Machine-learning estimates, not calculations

Task: estimate the ML-r2SCAN+rVV10 result for the CuZn(110)/Ta-terminated ε-TaN-structured TaN(0001) interface (remark: this method has passed no lab check, and failed one on pairs that react).
Answer: work of interfacial separation per unit area 4.92 J/m²

Task: estimate the ML-r2SCAN+rVV10 result for cubic CoSi(110) deposited on B1 KF(100) (remark: this method failed a lab check: work of separation).
Answer: interface separation energy 0.46 J/m²